compound & symmetry & theory & elastic constant (C33) [GPa] \\
\hline
La2InAlO6 & P21/c & ML-r2SCAN meta-GGA & 286 \\